Formula  Symmetry  Case  Functional  Heat of solution from its element [eV]
Hf  P63/mmc  dilute Y solute  ML-r²SCAN  0.6